Estimates, from a fitted model

Columns: ML-estimated formation energy [eV/atom]; ML-estimated atomic volume Ω [Å³/atom]
CuSn$_2$ | -0.05 21.2
Ni$_2$Sn | -0.23 13.53
Mn2.92Mg0.08O1.95 | -1.50 11.82
PdRu$_2$ | 0.06 13.93
ErCoTe$_3$ (space group #62) | -0.82 25.2
I$_3$N | 0.35 36.8
Sm$_{0.4}$Nd$_{0.6}$VO$_4$ (space group #141) | -3.15 14.28
CrP$_3$N$_6$ | -0.56 10.43